Estimated by a model fitted to DFT

With estimated r²SCAN+rVV10, we obtain for hexagonal AlB2 (10-12) grown on tetragonal Sr4P2O (110) (remark: this method failed a lab check: work of separation) a work of separation of 1.35 J/m².

With estimated r²SCAN+rVV10, we obtain for orthorhombic BaPd (010) grown on HfO2 (100) (Pca21) (remark: this method failed a lab check: work of separation) a work of separation of 0.84 J/m².

Calculations on Fddd SrN6(001) on Pnma BiCuS2(001) with estimated r²SCAN+rVV10 yield a work of separation of 0.39 J/m².

Calculations on rhombohedral LiPb (10-11) grown on tetragonal BPO4 (100) with estimated r²SCAN+rVV10 (remark: this method failed a lab check: work of separation) yield a work of separation of 0.87 J/m².

With estimated r²SCAN+rVV10, we obtain for hexagonal Nb5N6 (10-12) grown on tetragonal TiAl3 (101) a work of separation of 3.4 J/m².

Calculations on hexagonal NbSi2 (10-11) grown on hexagonal CdSe (11-20) with estimated r²SCAN+rVV10 (remark: this method failed a lab check: work of separation) yield a work of separation of 1.15 J/m².

Calculations on V(110) on SiC(10−10) (4H structure) with estimated r²SCAN+rVV10 (remark: this method failed its lab check) yield a work of separation of 4.53 J/m².

With estimated r²SCAN+rVV10, we obtain for trigonal TiTe2 (0001) grown on tetragonal CaHCl (001) (remark: this method failed a lab check: work of separation) a work of separation of 0.19 J/m².